Estimated by a model fitted to DFT

| formula | method | work of separation [J/m2] |
|---|---|---|
| CdP2(100) on a cubic GaN(110) substrate | surrogate r²SCAN+rVV10 | 0.8 |